Machine-learning estimates for possibly hypothetical materials (not simulated directly)

Calculations on LaYV (space group P4/nmm) with ML-r2SCAN yield a spin-wave bandwidth of 432 meV.

Calculations on Hf2PdZn3 (space group P6_3/mmc) with ML-r2SCAN yield a reflectance at a wavelength of 633 nm of 59.7 %.